Mg₅O₁₁PbZr₂(110) slab in Fd-3m, no. 227; ML-DFT-r2SCAN; surface energy per unit area: 1.41 J/m²
MgMn₂O₅ in Imm2, no. 44; ML-DFT-r2SCAN; isotope-pure κph at T = 300 K, averaged over directions (BTE, r2SCAN): 21.4 W m⁻¹ K⁻¹
P2/c GdTaO4(11-1) on Fm-3m PbSe(111); ML-r2SCAN+rVV10 with HSE06 band edges (remark: 4f levels left out); Ev(GdTaO₄) - Ev(PbSe): -4.10 eV
In₃Te₄(110) slab in Pnnm, no. 58; ML-r2SCAN+rVV10; workfunction: 4.76 eV
AlCaMgZn₂ in I-4m2, no. 119; ML-DFT-r2SCAN; ΔEf: -0.23 eV/atom
As₁₀Cd₂Cu₄Mg₃O₄₀Zn₆ in P2₁/c, no. 14; ML-DFT-r2SCAN; shear modulus: 45.4 GPa
CuDy₃S₇Si(10-10) slab in P6₃, no. 173, from the bulk band edges; ML-DFT-HSE06 (remark: 4f levels left out); ionization potential: 6.30 eV
BaSb₂Zn₂(121) slab in Pnma, no. 62, from the bulk band edges; ML-DFT-HSE06; ionization potential: 3.86 eV
VPd₃/AlP (001) Schottky junction; ML-DFT-r2SCAN; specific interface energy γi: 0.28 J/m²
a-Se₇₃P₂₇; ML-r2SCAN+rVV10 (remark: a learned potential made the glass); Young's modulus (Y): 13.9 GPa
tetragonal ZrO₂ (101)/tetragonal MgH₂ (101) interface, fit 3; ML-r2SCAN+rVV10 with HSE06 band edges; Ev(ZrO₂) - Ev(MgH₂): -1.30 eV
a-Se₇₀Te₁₉Ti₁₁; ML-r2SCAN with HSE06's shift (remark: a learned potential made the glass; this method failed a lab check); estimated Tauc gap energy ET: 1.05 eV
C₁₄H₂₀ClIrN₂Te in P-1, no. 2; ML-r2SCAN+rVV10; mh: 11.2 m0
LaS₅YZn₂ in P2₁, no. 4, one yttrium and one zinc atom with their lattice sites swapped, charge: 0; ML-r2SCAN+rVV10; energy cost of swapping two nearby atoms: 1.79 eV
MgO₁₂Re₂Sr₄ in P1, no. 1; ML-DFT-r2SCAN; me*: 2.26 m0
Cu₅Rh₃(221) slab in Cmmm, no. 65; an ML model of the study of adsorption in HSE06+D4 (starting from r2SCAN's structures); S adsorption energy (HSE06+D4): -2.15 eV
MnNb₂O₆ in I4₁/amd, no. 141, temp. 300 K; ML-DFT-r2SCAN; isotopically pure lattice thermal conductivity: 4.1 W m⁻¹ K⁻¹
MgO₃Si in R-3, no. 148; ML-DFT-r2SCAN; average linear thermal expansivity at T = 300 K: 7.0 ×10⁻⁶ K⁻¹
CuNbO₄·3H₂O in Cc, no. 9; ML-DFT-r2SCAN; estimated band gap Eg: 1.65 eV
Ti₂In₅/InAs (100) Schottky junction; ML-DFT-r2SCAN; specific interface energy γi: 0.62 J/m²
Cu₃TaZn₂ in R-3, no. 148; ML-DFT-r2SCAN; intrinsic resistivity at 300 K: 27.2 μΩ·cm
ordered Al₁.₂Ga₀.₈Tl₉Bi in Cmcm, no. 63; ML-DFT-r2SCAN; plasma frequency: 3.19 eV
a-Si₇₃La₂₀Y₇; ML-DFT-r2SCAN (remark: a learned potential made the glass); mass density: 4.78 g cm⁻³
B₂₄Ru₁₅V in P3m1, no. 156; ML-DFT-r2SCAN; shear modulus: 194 GPa